ML-r²SCAN+rVV10 predicts that a BiNbO₄ (010)/Sc₄C₃ (110) junction (remark: this method failed a lab check) has a work per unit area to separate the interface into two free surfaces of 2.93 J/m².

ML-r²SCAN+rVV10 predicts that P6/mmm LaZn5(10-10) on I4/mcm Mo2B(101) (remark: this method failed a lab check) has a work per unit area to separate the interface into two free surfaces of 3.75 J/m².

ML-r²SCAN+rVV10 predicts that P42/mnm SnO2(100) on P4/nmm BaZrN2(001) (remark: this method failed a lab check) has a work per unit area to separate the interface into two free surfaces of 0.80 J/m².

ML-r²SCAN+rVV10 predicts that a RbLaS₂ (0001)/BaWO₄ (112) junction (remark: this method failed a lab check) has a work per unit area to separate the interface into two free surfaces of 0.22 J/m².

ML-r²SCAN+rVV10 predicts that a RuAl (100)/zinc-blende BN (110) junction (remark: this method failed a lab check) has a work per unit area to separate the interface into two free surfaces of 3.05 J/m².

ML-r²SCAN+rVV10 gives a TaO₂ (110)/hexagonal MoTe₂ (0001) junction (remark: this method failed a lab check) a work per unit area to separate the interface into two free surfaces of 0.42 J/m².

ML-r²SCAN+rVV10 predicts that a Ta₂C (0001)/Cu (100) junction, coincidence cell 2 (remark: this method failed a lab check) has a work per unit area to separate the interface into two free surfaces of 4.45 J/m².

ML-r²SCAN+rVV10 gives a B₆O (101̄1)/AcOCl (001) junction, coincidence cell 2 (remark: this method failed a lab check) a work per unit area to separate the interface into two free surfaces of 0.85 J/m².

ML-r²SCAN+rVV10 gives I4/mmm PbF4(001) on Fm-3m TiN(100) (remark: this method failed a lab check) a work per unit area to separate the interface into two free surfaces of 3.59 J/m².

ML-r²SCAN+rVV10 predicts that a Ba₂MgWO₆ (110)/PdS₂ (001) junction (remark: this method failed a lab check) has a work per unit area to separate the interface into two free surfaces of 0.46 J/m².

ML-r²SCAN+rVV10 predicts that a HfN (100)/Ba₄As₂O (001) junction, coincidence cell 2 (remark: this method failed a lab check) has a work per unit area to separate the interface into two free surfaces of 0.78 J/m².

ML-r²SCAN+rVV10 predicts that a CaAg (010)/rhombohedral Al₂O₃ (0001) junction (remark: this method failed a lab check) has a work per unit area to separate the interface into two free surfaces of 1.93 J/m².

ML-r²SCAN+rVV10 gives an Ag₃PS₄ (010)/InAs (100) junction (remark: this method failed a lab check) a work per unit area to separate the interface into two free surfaces of 0.62 J/m².

ML-r²SCAN+rVV10 predicts that a LiCl (100)/TbHg (110) junction, coincidence cell 2 (remark: this method failed a lab check) has a work per unit area to separate the interface into two free surfaces of 0.57 J/m².

ML-r²SCAN+rVV10 predicts that an Ag (111)/NaF (100) junction (remark: this method failed a lab check) has a work per unit area to separate the interface into two free surfaces of 0.37 J/m².

ML-r²SCAN+rVV10 predicts that a BeF₂ (101̄1)/Ca₃GeO (110) junction (remark: this method failed a lab check) has a work per unit area to separate the interface into two free surfaces of 1.58 J/m².

ML-r²SCAN+rVV10 gives Pm-3m YPd3(111) on P63/mmc MoTe2(0001) (remark: this method failed a lab check) a work per unit area to separate the interface into two free surfaces of 1.20 J/m².

ML-r²SCAN+rVV10 predicts that Pm-3m TbMg(100) on P63mc ZnS(0001)A [4H polytype] (remark: this method failed a lab check) has a work per unit area to separate the interface into two free surfaces of 2.65 J/m².

ML-r²SCAN+rVV10 predicts that an Ag (110)/CsAgO (101) junction, coincidence cell 3 (remark: this method failed a lab check) has a work per unit area to separate the interface into two free surfaces of 0.68 J/m².

ML-r²SCAN+rVV10 predicts that a ZnFe₂O₄ (100)/PbBrF (001) junction (remark: this method failed a lab check) has a work per unit area to separate the interface into two free surfaces of 0.88 J/m².

ML-r²SCAN+rVV10 predicts that a BeF₂ (101̄1)/Sr₃Sn₂O₇ (100) junction (remark: this method failed a lab check) has a work per unit area to separate the interface into two free surfaces of 1.22 J/m².

ML-r²SCAN+rVV10 predicts that C2/m SrBi2O4(100) on Fm-3m Ca(100) (remark: this method failed a lab check) has a work per unit area to separate the interface into two free surfaces of 1.18 J/m².

ML-r²SCAN+rVV10 predicts that a CaI₂ (0001)/Bi₂Te₂S (0001) junction (remark: this method failed a lab check) has a work per unit area to separate the interface into two free surfaces of 0.20 J/m².

ML-r²SCAN+rVV10 predicts that a Hf (101̄0)/MnF₂ (100) junction (remark: this method failed a lab check) has a work per unit area to separate the interface into two free surfaces of 2.17 J/m².

ML-r²SCAN+rVV10 gives a Pt (100)/YGe₃ (001) junction (remark: this method failed a lab check) a work per unit area to separate the interface into two free surfaces of 4.40 J/m².

ML-r²SCAN+rVV10 gives a LaSb (100)/PdGe (101) junction (remark: this method failed a lab check) a work per unit area to separate the interface into two free surfaces of 1.57 J/m².

ML-r²SCAN+rVV10 predicts that Fm-3m LiI(100) on Imma Zn2SnO4(101) [spinel (111)] (remark: this method failed a lab check) has a work per unit area to separate the interface into two free surfaces of 0.94 J/m².

ML-r²SCAN+rVV10 predicts that Pm-3m TbMg(100) on P63/mmc Ti(10-10) (remark: this method failed a lab check) has a work per unit area to separate the interface into two free surfaces of 2.78 J/m².

ML-r²SCAN+rVV10 gives a ThS₂ (100)/ZrGe₂ (010) junction (remark: this method failed a lab check) a work per unit area to separate the interface into two free surfaces of 1.62 J/m².

ML-r²SCAN+rVV10 predicts that a Nb₂GaC (0001)/KCuO₂ (110) junction (remark: this method failed a lab check) has a work per unit area to separate the interface into two free surfaces of 5.12 J/m².

ML-r²SCAN+rVV10 predicts that a Tl (0001)/MgRh₂O₄ (100) junction (remark: this method failed a lab check) has a work per unit area to separate the interface into two free surfaces of 2.07 J/m².

ML-r²SCAN+rVV10 predicts that a BaF₂ (110)/LaAsTe (001) junction (remark: this method failed a lab check) has a work per unit area to separate the interface into two free surfaces of 0.73 J/m².